Learned estimates of DFT results for known or invented materials (not simulated directly):

We ran an ML model of a learned potential on a-Al22Mg11Si7.7O59.3 and found that its volumetric mass density is 2.75 g cm⁻³.
We ran an ML model of a learned potential on a-Si–Sc–O–N (31.3 at.% Si, 7.3 at.% Sc, 36.8 at.% O and 24.5 at.% N) and found that its volumetric mass density is 2.84 g cm⁻³.
When a-TiGeAsSe (atomic ratio Ti:Ge:As:Se = 12:21:33:34) is calculated with an ML model of a learned potential, the volumetric mass density is 4.47 g cm⁻³.
We ran an ML model of a learned potential on amorphous Al61Si39 oxynitride with 8% N and found that its volumetric mass density is 2.68 g cm⁻³.
We ran an ML model of a learned potential on a-Ge–Sr–La–O–N (23 at.% Ge, 9.6 at.% Sr, 9.2 at.% La, 36.1 at.% O and 22.1 at.% N) and found that its volumetric mass density is 4.75 g cm⁻³.
When a-Si31.9Sc1.7O66.4 is calculated with an ML model of a learned potential, the volumetric mass density is 2.22 g cm⁻³.
We ran an ML model of a learned potential on amorphous Mg39La35S26 oxynitride with 40% N and found that its volumetric mass density is 4.71 g cm⁻³.
When a-Si–Y–O–N (32.3 at.% Si, 2.8 at.% Y, 57.1 at.% O and 7.8 at.% N) is calculated with an ML model of a learned potential, the volumetric mass density is 2.55 g cm⁻³.